crystal	method	valence offset (film less substrate) [eV]
indium oxyfluoride (100) (Fddd) deposited on zinc telluride (110) (F-43m)	ML-r2SCAN+rVV10 with HSE06 band edges	-3.2
Pnma MoO3(100) on Pnma Cs2Te(001)	ML-r2SCAN+rVV10 with HSE06 band edges	-2.8
gallium phosphide (110) (F-43m) deposited on BaCu₂S₂(001) (Pnma)	ML-r2SCAN+rVV10 with HSE06 band edges	-0.2
magnesium tungstate (010) (P2/c) deposited on molybdenum trioxide (100) (Pnma), lattice match 2	ML-r2SCAN+rVV10 with HSE06 band edges	1.7
BiCuS₂(001) (Pnma) deposited on zirconia(001) (P4₂/nmc)	ML-r2SCAN+rVV10 with HSE06 band edges	2.8
copper germanium sulfide (010) (Cc) deposited on Ba₃P₄(100) (Fdd2)	ML-r2SCAN+rVV10 with HSE06 band edges	-0.2
Fm-3m NaI(100) on Pn-3m Ag2O(100), fit 2	ML-r2SCAN+rVV10 with HSE06 band edges	-1.0
barium orthoplumbate (112) (I4/mmm) deposited on mercuric iodide (001) (P4₂/nmc)	ML-r2SCAN+rVV10 with HSE06 band edges	-0.4
zinc gallate (100) (Fd-3m) deposited on lead chloride (001) (Pnma)	ML-r2SCAN+rVV10 with HSE06 band edges	-0.8
zirconia(100) (P4₂/nmc) deposited on iron disulfide (100) (Pa-3)	ML-r2SCAN+rVV10 with HSE06 band edges	-1.2
CaMg₂As₂(0001) (P-3m1) deposited on gallium antimonide (110) (F-43m)	ML-r2SCAN+rVV10 with HSE06 band edges	-0.4
lanthanum rhodate (110) (Pnma) deposited on zirconia(100) (P4₂/nmc), lattice match 2	ML-r2SCAN+rVV10 with HSE06 band edges	1.7
silicon(100) (Fd-3m) deposited on rubidium tetrachlorozincate (001) (Pnma)	ML-r2SCAN+rVV10 with HSE06 band edges	3.8
CsHgF₃(110) (Pm-3m) deposited on lanthanum oxide (110) (Ia-3)	ML-r2SCAN+rVV10 with HSE06 band edges	-0.6
palladium(II) selenide (001) (P4₂/mbc) deposited on barium zirconate (100) (Pm-3m)	ML-r2SCAN+rVV10 with HSE06 band edges	1.3
F-43m GaAs(110) on Pnma LaGaO3(001)	ML-r2SCAN+rVV10 with HSE06 band edges	3.8